Estimated by a model fitted to DFT

Q: What does ML-r2SCAN+rVV10 give for a face-centered cubic Pt(111)/Chevrel-phase Mo3Te4(01-12) stack?
A: The work of separation (WoS) is 1.51 J m-2.

Q: What does ML-r2SCAN+rVV10 give for a CaCu5-type YCo5(10-10)/cubic RbBr(100) stack (remark: this method failed a lab check: work of separation)?
A: The work of separation (WoS) is 0.6 J m-2.

Q: What does ML-r2SCAN+rVV10 give for P6/mmm YCo5(10-10) on R-3m CdCN2(11-20) (remark: this method failed a lab check: work of separation)?
A: The work of separation (WoS) is 1.74 J m-2.

Q: What does ML-r2SCAN+rVV10 give for an orthorhombic Ti9Se2(010)/cubic LaNi2(110) stack?
A: The work of separation (WoS) is 2.46 J m-2.

Task: estimate the ML-r2SCAN+rVV10 result for a fluorite-type PtIn2(111)/cubic YP(100) stack.
Answer: work of separation (WoS) 1.2 J m-2

Q: What does ML-r2SCAN+rVV10 give for an orthorhombic MoGe2(101)/L12 Ni3Si(100) stack?
A: The work of separation (WoS) is 4.59 J m-2.

Task: estimate the ML-r2SCAN+rVV10 result for a L12 TmIn3(111)/hexagonal InN(11-20) stack (remark: this method failed a lab check: work of separation).
Answer: work of separation (WoS) 1.97 J m-2

Task: estimate the ML-r2SCAN+rVV10 result for Pm-3m MgAu(110) on Fm-3m Co2MnGa(110).
Answer: work of separation (WoS) 2.65 J m-2

Task: estimate the ML-r2SCAN+rVV10 result for a hexagonal ScB2(11-20)/tetragonal WO3(001) stack (remark: this method failed a lab check: work of separation).
Answer: work of separation (WoS) 2.39 J m-2

Task: estimate the ML-r2SCAN+rVV10 result for a hexagonal Ti2AlC(0001)/orthorhombic perovskite GdGaO3(110) stack (remark: this method failed a lab check: work of separation).
Answer: work of separation (WoS) 3.3 J m-2

Task: estimate the ML-r2SCAN+rVV10 result for a hexagonal LaCu2(10-11)/monoclinic Sr2Ru3O10(100) stack.
Answer: work of separation (WoS) 3.15 J m-2

Q: What does ML-r2SCAN+rVV10 give for a hexagonal HfB2(10-11)/body-centered cubic Ta(111) stack?
A: The work of separation (WoS) is 4.33 J m-2.